{"compound": "Na4Ac3NpS8", "space_group": "R-3m", "system": "(01-12) surface, from the bulk band edges", "method": "ML-HSE06 hybrid DFT", "ionisation energy [eV]": 4.35}
{"compound": "BL NiC4N2H8O4", "method": "ML-r2SCAN+rVV10", "remark": "this method failed a lab check", "ideal work of separation [J/m²]": 0.549}